ML estimates for possibly hypothetical materials.

- scheelite-type lanthanum orthoarsenate: ML-r2SCAN meta-GGA gravimetric heat capacity at constant volume (298 K) 0.40 J g⁻¹ K⁻¹